Machine-learning estimates, not calculations

formula; symmetry; system; method; remark; result
monoclinic HfO2; P21/c; zirconium–silicon defect pair (ZrHf–SiO); ML-HSE06 hybrid DFT; shallow levels aren't counted; charge-state transition level (+4/+2) under the CBM 3.03 eV
cubic GaAs; -; tungsten–sodium defect pair (WGa–NaGa); ML-HSE06 hybrid DFT; shallow levels aren't counted; charge-state transition level (0/−1) under the CBM 0.43 eV
ordered Hf0.5Zr0.5O2; Pc; zinc–zinc defect pair (ZnHf–ZnHf), ordered alloy phase; surrogate HSE06 hybrid DFT; shallow levels aren't counted; charge-state transition level (0/−1) under the CBM 4.36 eV
beta-Ga2O3; -; phosphorus–calcium defect pair (PO–CaGa); ML-HSE06 hybrid DFT; shallow levels aren't counted; charge-state transition level (+2/0) under the CBM 1.74 eV
alpha-quartz SiO2; -; selenium–carbon defect pair (SeO–CO); estimated HSE06 hybrid DFT; shallow levels aren't counted; charge-state transition level (0/−1) under the CBM 2.62 eV
alpha-GaN; -; potassium–titanium defect pair (K_i–Ti_Ga); ML-predicted HSE06 hybrid DFT; shallow levels aren't counted; charge-state transition level (+2/+1) under the CBM 0.89 eV
4H-SiC; -; iodine–gallium defect pair (ISi–GaSi); ML-estimated HSE06 hybrid DFT; shallow levels aren't counted; charge-state transition level (+2/+1) under the CBM 1.66 eV
m-ZrO2; -; copper–beryllium defect pair (Cu_i–Be_Zr); estimated HSE06 hybrid DFT; shallow levels aren't counted; charge-state transition level (−1/−3) under the CBM 0.14 eV
diamond cubic Si; Fd-3m; defect pair of a vanadium interstitial defect and a vanadium interstitial defect; estimated HSE06 hybrid DFT; shallow levels aren't counted; charge-state transition level (+2/+1) under the CBM 0.72 eV
w-AlN; -; nitrogen–chromium defect pair (N_i–Cr_i); ML-predicted HSE06 hybrid DFT; shallow levels aren't counted; charge-state transition level (−1/−2) under the CBM 0.71 eV
2H-MoS2; -; hydrogen–calcium defect pair (H_i–Ca_Mo); ML-HSE06 hybrid DFT; shallow levels aren't counted; charge-state transition level (0/−1) under the CBM 1.22 eV
hexagonal La2O3; P-3m1; titanium–cadmium defect pair (TiLa–CdLa); ML-HSE06 hybrid DFT; shallow levels aren't counted; charge-state transition level (−2/−4) under the CBM 0.26 eV
α-Al2O3; R-3c; potassium–fluorine defect pair (KAl–FO); estimated HSE06 hybrid DFT; shallow levels aren't counted; charge-state transition level (+1/0) under the CBM 6.81 eV
cubic In2O3; -; iron–silicon defect pair (Fe_i–Si_O); estimated HSE06 hybrid DFT; shallow levels aren't counted; charge-state transition level (+6/+4) under the CBM 1.45 eV
zinc-blende GaP; F-43m; Zn on Ga's site next to interstitial Cr; surrogate HSE06 hybrid DFT; shallow levels aren't counted; charge-state transition level (0/−1) under the CBM 0.36 eV
zircon-type HfSiO4; -; silicon–chlorine defect pair (SiHf–ClO); ML-estimated HSE06 hybrid DFT; shallow levels aren't counted; charge-state transition level (+2/+1) under the CBM 6.95 eV